Output of a DFT surrogate for real and hypothetical materials (not simulated directly).

With ML-r²SCAN+rVV10, we obtain for monoclinic Li$_7$Al$_7$Cd$_{14}$W$_3$S$_{35}$ (space group C2) an energy of formation of -0.98 eV per atom.
Calculations on a vacancy on the Pb sublattice in chervetite (lead pyrovanadate) with ML-r²SCAN with HSE06 band edges (remark: further charges may be stable) yield a transition level above valence band (0/-1) of 0.86 eV.
Calculations on tetragonal intermetallic Ti$_2$CoIr$_9$ (space group P4/mmm) with ML-r2SCAN yield a plasma frequency of 4.34 eV.
Calculations on orthorhombic Ba$_2$Gd$_2$Al$_4$O$_{11}$ (barium gadolinium aluminum oxide) (space group Cmmm) with ML-r²SCAN+U yield a bulk modulus of 167 GPa.
Calculations on AlAs0.625P0.375/GaP on Si(110) with ML-HSE06 + spin-orbit coupling (remark: this method failed a lab check) yield a hole barrier from the first layer into the second of -0.11 eV.
Calculations on non-crystalline Hf-Ti-Ta-Nb-O (cation ratio Hf:Ti:Ta:Nb = 54:19:16:11) with ML-r²SCAN+rVV10 (remark: a learned potential made the glass) yield a formation energy of -3.43 eV/atom.
Calculations on tetragonal intermetallic Hf$_4$RuCo$_3$ (space group P4/mmm) with ML-r2SCAN yield an energy of formation of -0.52 eV per atom.
Calculations on the interface between Ru$_3$Nb and amorphous ZrO$_2$ with ML-r2SCAN (remark: a learned potential made the glass) yield a unrelaxed work of separation of 2.59 J/m².
With ML-r²SCAN+rVV10 with HSE06 band edges, we obtain for an orthorhombic BaAu$_2$P$_4$ (011)/hexagonal AlN (10$\bar{1}$0) junction a valence offset (film less substrate) of 2.44 eV.
Calculations on Zr in Au at 750 K with ML-r2SCAN yield a free energy of segregation to grain boundaries of -0.18 eV.
Calculations on non-crystalline titanium-germanium-selenium (39 at.% Ti, 38 at.% Ge and 23 at.% Se) with ML-r²SCAN+rVV10 (remark: a learned potential made the glass) yield a density of 5.21 g/cm³.
With ML-r²SCAN+rVV10, we obtain for MgBe2ZnSe4 (space group C2) (remark: without LO-TO splitting) a top optical phonon of 497 cm⁻¹.
With ML-r²SCAN+rVV10, we obtain for orthorhombic Cs$_3$SbSe$_4$ (space group Cmmm) a hole mass of 2.49 m_e.
With ML-r²SCAN with HSE06 band edges, we obtain for a vacancy on the O sublattice in rhombohedral K$_2$Y$_3$BO$_4$N$_2$ (space group R$\bar{3}$m) (in the growth that favours it most) (remark: further charges may be stable) a formation energy with Fermi level in mid gap of 0.88 eV.
Calculations on the 3C-SiC (110)–YAg interface with ML-r²SCAN with HSE06 band edges (remark: this method failed a lab check) yield an electron barrier of 0.68 eV.
Calculations on non-crystalline germanium-arsenic-tellurium (8 at.% Ge, 31 at.% As and 61 at.% Te) with ML-r²SCAN+D3 (remark: a learned potential made the glass) yield a formation energy of 0.11 eV/atom.